Q: What does ML-DFT-r2SCAN give for Li3Tb9Ni5Ir7 (space group P-3)?
A: The shear modulus is 36 GPa.

Q: What does ML-r2SCAN+rVV10 give for KBiCdCl6 (space group P3_221)?
A: The electron effective mass is 1.7 m_e.

Task: estimate the ML-DFT-r2SCAN result for amorphous Fe–Ca–B (78 at.% Fe, 16 at.% Ca and 6 at.% B) (remark: a learned potential made the glass; the modulus is about 15% above a fully relaxed glass's).
Answer: Young's modulus 82 GPa

Task: estimate the ML-r2SCAN+rVV10 result for Pd(001)/N-terminated ε-Fe2N-structured Ta2N(11−21) (remark: this method failed a lab check).
Answer: work of separation 3.2 J/m²

Task: estimate the ML-DFT-r2SCAN result for amorphous SiLaTaOx (Si:La:Ta = 57:31:12) (remark: a learned potential made the glass).
Answer: estimated gap with tail states 4.3 eV

Q: What does an ML model of the study of adsorption in HSE06 (starting from r2SCAN's structures) give for the (10-10) surface of RhAuSn2 (space group P-3m1)?
A: The adsorption energy of H2O by HSE06 is -0.3 eV.

Q: What does ML-DFT-HSE06 give for HgTi2O5 (space group P-1)?
A: The electronic permittivity is 4.8.

Q: What does ML-r2SCAN+rVV10 with HSE06 band edges give for the Al(111)–ML SnSe2 interface (remark: this method failed a lab check)?
A: The electron barrier is 0.4 eV.

Q: What does ML-r2SCAN with HSE06 band edges give for B on the Si site (B_{Si}) in SrSiN2 (space group P2_1/c) (remark: further charges may be stable)?
A: The transition level above valence band (0/-1) is 0.8 eV.

Task: estimate the ML-r2SCAN+rVV10 result for a neutral I monovacancy (V_{I}) in Cs5U2S4IBr8 (space group Immm) (I-rich).
Answer: formation energy 2.4 eV

Q: What does ML-r2SCAN+rVV10 give for AcOI (space group Pmm2)?
A: The electron effective mass is 0.5 m_e.

Task: estimate the ML model of a dielectric-dependent hybrid + SOC result for La0.5Bi0.5InO3/LaGaO3 on Ba0.5Sr0.5Sn0.25Ge0.75O3(001) (remark: this method failed a lab check).
Answer: hole barrier from the first layer into the second 0.9 eV

Task: estimate the ML-r2SCAN+rVV10 result for Cs3AuSe2 (space group R-3c).
Answer: formation energy -1.1 eV/atom

Task: estimate the ML-DFT-r2SCAN result for the Be3TeSe2 (101) surface (space group Cc).
Answer: surface energy 0.5 J/m2

Task: estimate the ML-RPBE result for the (211) surface of ScMo (space group Pm-3m).
Answer: adsorption energy of CO by RPBE -2.4 eV

Task: estimate the ML-r2SCAN+rVV10 result for Li2CdSiTe4 (space group I-42m).
Answer: electron effective mass 0.4 m_e